Provenance: each value below was estimated by a machine-learned model emulating the named method, and none was calculated or measured. Some random noise has been added.

ML-estimated r²SCAN predicts the relaxed separation energy per unit area for Al$_{3}$Sc (111) on ZrC (001) with 5.3e14 atoms/cm² of phosphorus between them (remark: not checked against measurements) to be 1.4 J/m^2.
Next is an overlayer of Al (001) on VN (001) with 6.6e14 carbon atoms per square centimetre at the buried interface (remark: not checked against measurements), where ML-estimated r²SCAN puts the separation energy per unit area (after relaxation, impurity kept on the side that minimizes the energy) at 0.4 J/m^2.
The short answer is that the ML-estimated r²SCAN+rVV10 interfacial work of separation for the Rh (111)/VN (001) junction incorporating 4.3 silicon atoms per square nanometre (remark: this method has passed no lab check, and failed one on pairs that react) is 2.1 J/m^2.
Turning to La (111) in contact with Ti$_{2}$N (101) across an interface containing 6.2 atoms of nitrogen per square nanometre (remark: this method has passed no lab check, and failed one on pairs that react), the ML-estimated r²SCAN+rVV10 relaxed separation work amounts to 2.8 J/m^2.
For a system consisting of Al-terminated V$_{2}$AlC (0001) coated with Sr (111), with carbon impurities at 5.2e14 cm⁻² at the boundary (remark: not checked against measurements), the ML-estimated r²SCAN work of separation is about 1.4 J/m^2.
For a system consisting of Y$_{2}$SiO$_{5}$ (001) coated with Pd (111), with 4.1e14 oxygen atoms per square centimetre at the boundary (remark: this method failed a lab check: a work of adhesion's change between two substrates), the ML-estimated r²SCAN+rVV10 interfacial work of separation is 1.0 J/m^2.
